Properties predicted by machine learning for known or invented materials (not first-principles results)

SrCa3Cl8 in R-3m; ML-r2SCAN+rVV10; mean electron effective mass 0.82 electron masses
amorphous Te59N23W18 oxide; ML-r2SCAN+rVV10 (remark: a learned potential made the glass); formation energy -1.37 eV/atom
melt-quenched amorphous Ta64B7Si5S24; ML-r2SCAN+rVV10 (remark: a learned potential made the glass); formation energy -0.44 eV/atom
MgMnNi2P2O11 in P-1; ML-r2SCAN+U; hole mass 6.8 m_e
CsTaBr6 in P4/mmm; ML-r2SCAN+rVV10; shear modulus 7.7 GPa
FrMoCl6 in C2/c; ML-r2SCAN+U+rVV10; estimated band gap 0.90 eV
Sc2TlAg2O5 (110) surface in Imma; an ML model of the study of adsorption in HSE06+D4 (starting from r2SCAN's structures); adsorption energy of H by HSE06+D4 -1.44 eV
melt-quenched amorphous As12Te4Se84; ML-r2SCAN+D3 (remark: a learned potential made the glass); formation energy 0.06 eV/atom
melt-quenched amorphous In19As2Te29S50; ML-r2SCAN+rVV10 (remark: a learned potential made the glass); Young's modulus 26.8 GPa
Na2Si4O9 in P-421m; ML-HSE06; electronic permittivity 2.34
WS in R-3m; ML-r2SCAN+rVV10; formation energy -0.38 eV per atom
melt-quenched amorphous 51.7SiO2–22.4Al2O3–17.5Ta2O5–8.4TiO2 (mol%); an ML model of a learned potential; density 3.71 g/cm³
melt-quenched amorphous Ge5Sn66Se29; ML-r2SCAN+rVV10 (remark: a learned potential made the glass); density 5.74 g/cm³
F-43m SiC(100) on F-43m BeS(110); ML-r2SCAN+rVV10 (remark: this method failed a lab check); work of separation 2.04 J/m²
Mg3Te2S in Cc; ML-r2SCAN+rVV10; formation energy -1.21 eV per atom
F-43m GaN(110) on Fm-3m PtIn2(111); ML-r2SCAN+rVV10 (remark: this method failed a lab check); work of separation 1.38 J/m²
MgSiAl6 in Amm2; ML-r2SCAN; estimated band gap 0.00 eV
NaCdAsSe4 in I-4; ML-HSEsol; static dielectric constant 8.9
melt-quenched amorphous 68.4ZrO2–31.6Sc2O3 (mol%); ML-r2SCAN+rVV10 (remark: a learned potential made the glass); formation energy -3.73 eV/atom
CsBa3Si4 in Pmmn, (011) surface; ML-r2SCAN; work function 1.83 eV
Ba7Ca2Mn3V2O20 in R-3m; ML-r2SCAN; bulk modulus 96 GPa
amorphous Se16As6Si13Te65; ML-r2SCAN+rVV10 (remark: a learned potential made the glass); Young's modulus 16.7 GPa
Hf0.6Mg0.4O1.6 in contact with 1L MoSe2; ML-r2SCAN with hybrid band edges (remark: a learned potential made the glass; this method failed a lab check); electron barrier 2.48 eV
Ir(001) on Y2Si2O7(111) (thortveitite structure); ML-r2SCAN+rVV10 (remark: this method failed a lab check); work of separation 1.29 J/m²